At the ML-r2SCAN meta-GGA level, orthorhombic Cu3NiY2 in Pmm2, no. 25 shows a Drude plasma energy ħΩ_p of 4.82 eV. According to ML-r2SCAN on a learned potential's paths, migration of the Cu vacancy in orthorhombic Cu2MnS3 in Imm2, no. 44 (path: the easiest) has an Em of 0.62 eV.